Predictions of a model fitted to DFT for materials that may not exist.

BaNi2Si [No. 123] by ML-r2SCAN -> reflectivity (633 nm) 53.8 %
Bi4Ni3Ta [No. 221] by ML-r2SCAN -> reflectivity (633 nm) 57.1 %
AlAuNbV [No. 47] by ML-r2SCAN -> reflectivity (633 nm) 54.2 %
Mg6Nb12As12Ru3Rh5 [I4/mmm] by ML-r2SCAN -> reflectivity (633 nm) 50.9 %